Estimated by a model fitted to DFT

estimated HSE06 run on wurtzite GaN in P6_3mc, missing Ga atom complexed with Y incorporated on the Ga sublattice (VGa–YGa) (remark: shallow levels aren't counted) finished: (2−/−) thermodynamic transition level above the valence band edge = 1.8 eV
ML-estimated HSE06 run on wurtzite ZnO, Zn interstitial complexed with an interstitial Cr atom (Zn_i–Cr_i) (remark: shallow levels aren't counted) finished: (2+/3+) thermodynamic transition level above the valence band edge = 1.12 eV
ML-HSE06 run on c-Si, interstitial C atom complexed with substitutional Ru (C_i–Ru_Si) (remark: shallow levels aren't counted) finished: (0/+) thermodynamic transition level above the valence band edge = 0.63 eV
ML-estimated HSE06 run on 2H-WS2, interstitial Li atom complexed with Cd incorporated on the W sublattice (Li_i–Cd_W) (remark: shallow levels aren't counted) finished: (2−/−) thermodynamic transition level above the valence band edge = 0.83 eV
estimated HSE06 run on θ-Al2O3 in C2/m, Ag on Al's site next to Ga on Al's site (remark: shallow levels aren't counted) finished: (0/+) thermodynamic transition level above the valence band edge = 0.32 eV
ML-estimated HSE06 run on hafnium zirconium oxide HfZrO4 in Pc, In incorporated on the Hf sublattice complexed with Cu incorporated on the Hf sublattice (InHf–CuHf), ordered alloy phase (remark: shallow levels aren't counted) finished: (0/+) thermodynamic transition level above the valence band edge = 0.53 eV
ML-estimated HSE06 run on zinc-blende SiC, interstitial Ni atom complexed with Be incorporated on the Si sublattice (Ni_i–Be_Si) (remark: shallow levels aren't counted) finished: (−/0) thermodynamic transition level above the valence band edge = 1.48 eV
surrogate HSE06 run on cubic InP in F-43m, Lu incorporated on the In sublattice complexed with C incorporated on the In sublattice (LuIn–CIn) (remark: shallow levels aren't counted) finished: (−/+) thermodynamic transition level above the valence band edge = 1.28 eV